Ba₂Ga₂B₄O₁₁ in C2/c, #15, (101)-oriented surface, from the bulk band edges / ML-DFT (r2SCAN) / ionization potential: 6.58 eV
Hg₂BaSe₃ in P3̄m1, #164, (101̄1)-oriented surface, from the bulk band edges / ML-r2SCAN+rVV10 / ionization potential: 5.26 eV
NiMnP₂O₈ in P2₁/m, #11, (101̄)-oriented surface, from the bulk band edges / ML-r2SCAN+U / ionization potential: 8.08 eV
SrS₃ in P4̄2₁m, #113, (100)-oriented surface, from the bulk band edges / ML-hybrid DFT (HSE06) / ionization potential: 6.26 eV
Ba4P2O in I4/mmm, (101) surface, from the bulk band edges / ML-hybrid DFT (HSE06) / ionization potential: 2.31 eV
KNiBr3 in P63/mmc, (21-30) surface, from the bulk band edges / ML-r2SCAN+U / ionization potential: 6.57 eV
Na₃OS₄ in P4̄2₁c, #114, (101)-oriented surface, from the bulk band edges / ML-hybrid DFT (HSE06) / ionization potential: 4.97 eV
SnZnSrSe₄ in P1, #1, (1̄11)-oriented surface, from the bulk band edges / ML-hybrid DFT (HSE06) / ionization potential: 6.26 eV
MgS in Fm-3m, (210) surface, from the bulk band edges / ML-hybrid DFT (HSE06) / ionization potential: 6.07 eV
As₂S₃ in Pbcn, #60, (010)-oriented surface, from the bulk band edges / ML-DFT (r2SCAN) / ionization potential: 5.91 eV
CaFe3F9 in P21/m, (110) surface, from the bulk band edges / ML-hybrid DFT (HSE06) / ionization potential: 6.18 eV
CuGeSiO5 in Pnnm, (120) surface, from the bulk band edges / ML-hybrid DFT (HSE06) / ionization potential: 8.80 eV
Fe₄BeCa₂O₉ in C2/m, #12, (001)-oriented surface, from the bulk band edges / ML-r2SCAN+U / ionization potential: 5.51 eV
TbLiTe₂ in R3̄m, #166, (0001)-oriented surface, from the bulk band edges / ML-DFT (r2SCAN) (remark: 4f levels left out) / ionization potential: 4.16 eV
PtGd₂BaO₅ in P4/mbm, #127, (110)-oriented surface, from the bulk band edges / ML-DFT (r2SCAN) / ionization potential: 2.84 eV
GdBaF₅ in C2/c, #15, (111̄)-oriented surface, from the bulk band edges / ML-DFT (r2SCAN) / ionization potential: 8.17 eV